Estimated by a model fitted to DFT

At the estimated HSE06 level, F on the O site next to interstitial Co in cubic scandium(III) oxide shows a binding energy ((F_O–Coᵢ)²⁻ from F_O⁻ + Coᵢ⁻, isolated defects minus complex) of 0.76 eV. At the ML-predicted HSE06 level, Li on Y's site next to P on Y's site in cubic Y2O3 (Ia-3) shows a binding energy (EF at the CBM, isolated defects minus complex) of -0.89 eV. At the ML-estimated HSE06 level, Re on the In site next to the O vacancy in c-indium sesquioxide shows a binding energy ((Re_In–V_O)²⁺ from Re_In⁺ + V_O⁺, isolated defects minus complex) of 0.15 eV. At the surrogate HSE06 level, Ba on Zr's site next to N on O's site in ZrSiO4 (I41/amd) shows a binding energy ((Ba_Zr–N_O)⁻ from Ba_Zr⁻ + N_O⁰, isolated defects minus complex) of 1.4 eV. According to ML-estimated HSE06, Fe on the Zr site next to N on the O site in ordered Hf₀.₅Zr₀.₅O₂ (Pc) (alloy with ordered site occupancy) has a binding energy (Fermi level at the host's own trapped hole's level, isolated defects minus complex) of 0.87 eV. At the surrogate HSE06 level, Si on the Al site next to Zr on the Al site in rhombohedral perovskite lanthanum aluminum oxide shows a binding energy ((Si_Al–Zr_Al)²⁺ from Si_Al⁺ + Zr_Al⁺, isolated defects minus complex) of -0.02 eV. According to ML-predicted HSE06, F on O's site next to Sr on Ge's site in rutile GeO2 (P42/mnm) has a binding energy (neutral pair from neutral constituents, isolated defects minus complex) of 3.99 eV. At the ML-predicted HSE06 level, Ga on P's site next to interstitial Li in zinc-blende InP (F-43m) shows a binding energy ((Ga_P–Liᵢ)⁻ from Ga_P²⁻ + Liᵢ⁺, isolated defects minus complex) of 0.81 eV.